Estimated by a model fitted to DFT

We ran estimated r2SCAN+rVV10 on TaTe₄(100) (P4/mcc) grown on CoAl(111) (Pm3̄m) and found that its work of separation is 2.27 J/m².
When the MoC(101̄0)–TiAl(101) interface is calculated with estimated r2SCAN+rVV10 (remark: this method has passed no lab check, and failed one on pairs that react), the work of separation is 4.8 J/m².
We ran estimated r2SCAN+rVV10 on Im-3m Mo(100) on P-421c Pd4S(001) and found that its work of separation is 4.75 J/m².
We ran estimated r2SCAN+rVV10 on SnS(100) (Pnma) grown on Cs₂S₃(110) (Cmc2₁) and found that its work of separation is 0.25 J/m².